Y$_{4}$Ge$_{12}$Pb (Im$\bar{3}$m) / ML-r²SCAN / mean atomic volume 20.7 Å^3/atom